Estimated by a model fitted to DFT

aluminum nitride (AlN), Ba–N defect pair (Ba_Al–N_Al); estimated hybrid DFT (HSE06); pair binding energy for Ba_Al^{-} + N_Al^{0} → (Ba_Al–N_Al)^{-} (isolated defects minus complex) 1.56 eV